formula & space group & functional & L* \\
\hline
calcium ruthenium germanide (CaRuGe3) & I4mm & ML-r²SCAN & 78.7 \\
scandium palladium germanide (Sc2Pd9Ge) & P4/mmm & ML-r²SCAN & 80.9 \\
Ca3Ag4In2 intermetallic & C2/m & ML-r²SCAN & 85.8 \\
NiPd3Al2 intermetallic & Ibam & ML-r²SCAN & 80.9 \\
strontium zirconium palladium phosphide (SrZrPd2P2) & P-3m1 & ML-r²SCAN & 72.8 \\
MgPd3Ga2 intermetallic & P-3m1 & ML-r²SCAN & 78.0 \\
Mg3Cu19BiOs4Pd13 & P21 & ML-r²SCAN & 83.0 \\
actinium iodide (AcI2) & I4/mmm & ML-r2SCAN+rVV10 & 39.3 \\